* hexagonal AuFe8B8 [P63, #173]: ML-r2SCAN (remark: without LO-TO splitting) maximum zone-center phonon frequency (no LO-TO splitting) 800 cm-1
* orthorhombic Ge2Se3 [Cmcm, #63]: ML-r²SCAN+rVV10 (remark: without LO-TO splitting) maximum zone-center phonon frequency (no LO-TO splitting) 299 cm-1
* Y2(CN2)3 [C2/m]: ML-r2SCAN (remark: without LO-TO splitting) maximum zone-center phonon frequency (no LO-TO splitting) 2106 cm-1
* monoclinic Mn3Ag2Se6 [C2/m, #12]: ML-r2SCAN (remark: without LO-TO splitting) maximum zone-center phonon frequency (no LO-TO splitting) 231 cm-1
* triclinic ZnNi8Co3P8O32 [P1, #1]: ML-r²SCAN+U (remark: without LO-TO splitting) maximum zone-center phonon frequency (no LO-TO splitting) 1171 cm-1
* monoclinic Cr3NaS5 [C2/m, #12]: ML-r2SCAN (remark: without LO-TO splitting) maximum zone-center phonon frequency (no LO-TO splitting) 385 cm-1
* NiPd3 [P63/mmc]: ML-r2SCAN (remark: without LO-TO splitting) maximum zone-center phonon frequency (no LO-TO splitting) 223 cm-1
* trigonal Ge2SnO6 [P-31m, #162]: ML-B3LYP (remark: without LO-TO splitting) maximum zone-center phonon frequency (no LO-TO splitting) 771 cm-1